Surrogate-model predictions

tetragonal TeO2(100)/orthorhombic ThS2(011) interface; surrogate r²SCAN+rVV10; ideal work of separation 0.94 J/m2
Pm-3m NdZn(111) on Pm-3m LaSn3(111); surrogate r²SCAN+rVV10; ideal work of separation 1.89 J/m2
Fm-3m HgF2(100) on I-42m Cu2CdSnS4(001); surrogate r²SCAN+rVV10; ideal work of separation 0.74 J/m2
cubic NbRuSb(110)/cubic GaP(110) interface; surrogate r²SCAN+rVV10; ideal work of separation 1.72 J/m2
Pm-3m Cu3Au(111) on P213 CoSi(111); surrogate r²SCAN+rVV10; ideal work of separation 2.95 J/m2
P42/mnm TaO2(100) on P-3m1 BaMg2Sb2(0001); surrogate r²SCAN+rVV10 (remark: this method failed a lab check: work of separation); ideal work of separation 0.97 J/m2
Cr(110) on a LiGaO2(010) substrate; surrogate r²SCAN+rVV10 (remark: this method failed a lab check: a work of adhesion's change between two substrates); ideal work of separation 2.25 J/m2
tetragonal Hf3Si2(100)/hexagonal Tm(10-10) interface; surrogate r²SCAN+rVV10; ideal work of separation 3.01 J/m2
tetragonal HfH2(112)/monoclinic Ni3Sn4(001) interface; surrogate r²SCAN+rVV10; ideal work of separation 2.1 J/m2
P6/mmm VB2(10-12) on I-42d CuAlTe2(001); surrogate r²SCAN+rVV10 (remark: this method failed a lab check: work of separation); ideal work of separation 2.32 J/m2
Pm-3m HoHg(111) on Fm-3m CaF2(111); surrogate r²SCAN+rVV10 (remark: this method failed a lab check: work of separation); ideal work of separation 0.77 J/m2
cubic Cu3TaSe4(110)/cubic GaP(110) interface; surrogate r²SCAN+rVV10; ideal work of separation 0.87 J/m2
hexagonal TiSe(10-10)/orthorhombic YCuS2(101) interface; surrogate r²SCAN+rVV10 (remark: this method failed a lab check: work of separation); ideal work of separation 0.49 J/m2
orthorhombic Ba5Sb4(100)/cubic YNiBi(100) interface; surrogate r²SCAN+rVV10; ideal work of separation 1.42 J/m2
tetragonal RuO2(100)/orthorhombic Cu2SnTe3(121) interface; surrogate r²SCAN+rVV10; ideal work of separation 0.94 J/m2
cubic HfIr3(110)/W(111) [Im-3m] interface; surrogate r²SCAN+rVV10; ideal work of separation 6.66 J/m2
cubic Co2FeAl(100)/tetragonal LaSF(101) interface; surrogate r²SCAN+rVV10 (remark: this method failed a lab check: work of separation); ideal work of separation 2.08 J/m2
Pm-3m MgAu(111) on Fm-3m Li2Te(111); surrogate r²SCAN+rVV10 (remark: this method failed a lab check: work of separation); ideal work of separation 0.94 J/m2
cubic TiRu(100)/tetragonal Bi2O2Te(101) interface; surrogate r²SCAN+rVV10 (remark: this method failed a lab check: work of separation); ideal work of separation 3.01 J/m2
Fm-3m K2O(111) on Cmc21 Ag2GeS3(010); surrogate r²SCAN+rVV10; ideal work of separation 0.48 J/m2
hexagonal Be(0001)/orthorhombic YGe3(001) interface; surrogate r²SCAN+rVV10; ideal work of separation 2.12 J/m2
cubic Au(111)/hexagonal Pt2B(10-10) interface; surrogate r²SCAN+rVV10; ideal work of separation 2.51 J/m2
NiAl(110) on a ZnTiO3(0001) substrate; surrogate r²SCAN+rVV10 (remark: this method failed a lab check: a work of adhesion's change between two substrates); ideal work of separation 1.21 J/m2
Pm-3m Cu3Au(111) on P63mc PbI2(0001) [4H polytype]; surrogate r²SCAN+rVV10 (remark: this method failed a lab check: work of separation); ideal work of separation 0.43 J/m2
orthorhombic V2B3(010)/cubic BaF2(110) interface; surrogate r²SCAN+rVV10 (remark: this method failed a lab check: work of separation); ideal work of separation 0.91 J/m2
tetragonal AgAlS2(110)/rhombohedral RbNdSe2(10-14) interface; surrogate r²SCAN+rVV10; ideal work of separation 0.55 J/m2
Y(0001) on a GaN(10−10) substrate; surrogate r²SCAN+rVV10 (remark: this method failed its lab check); ideal work of separation 2.92 J/m2
cubic RbH(110)/tetragonal Cu2HgSiTe4(001) interface; surrogate r²SCAN+rVV10; ideal work of separation 0.89 J/m2
cubic PrCd(110)/cubic Ca2Ta2O7(110) interface; surrogate r²SCAN+rVV10 (remark: this method failed a lab check: work of separation); ideal work of separation 1.24 J/m2
Fm-3m PrH2(110) on P21/m ZrSe3(001); surrogate r²SCAN+rVV10 (remark: this method failed a lab check: work of separation); ideal work of separation 1.4 J/m2
hexagonal Re(0001)/cubic NdHg(100) interface; surrogate r²SCAN+rVV10; ideal work of separation 3.18 J/m2
monoclinic HfTe3(001)/tetragonal AlInP2(112) [zincblende (110)] interface; surrogate r²SCAN+rVV10 (remark: this method failed a lab check: work of separation); ideal work of separation 0.45 J/m2